Rough figures, taken from calculations and perturbed at random

{"compound": "hafnon (HfSiO4)", "system": "La on the Hf sublattice and substitutional F on the O site side by side", "method": "approximate HSE06", "remark": "the host may rearrange around F_O–La_Hf(-2); the host may rearrange around F_O(-1)", "fixed-charge binding energy for F_O(-1) + La_Hf(-1) → F_O–La_Hf(-2) [eV]": -0.11}
{"compound": "Hf0.5Zr0.5O2 in hafnia's polar orthorhombic form, with Hf and Zr in alternate (001) planes", "system": "Fe_int in the 0 charge state, unpaired electrons: 2", "method": "approximate r2SCAN", "migration energy (along [1 0 0]) [eV]": 1.89}
{"compound": "rock-salt TiC", "system": "Pd_Ti bound to a nearest-neighbour Ti vacancy", "method": "approximate r2SCAN", "remark": "The search reached its limit of time before it had tried every likely hop, so a lower path is likelier than usual; The C atoms round a vacancy of Ti can bond to each other in many ways, of which a search meets only some", "migration enthalpy (in all three dimensions) [eV]": 6.43}
{"compound": "wurtzite GaN", "system": "single Si atom replacing Ga immediately neighbouring interstitial N", "method": "approximate HSE06", "binding energy (positive if they attract) (Si_Ga(+1) + N_i(0) → Si_Ga–N_i(+1)) [eV]": 0.55}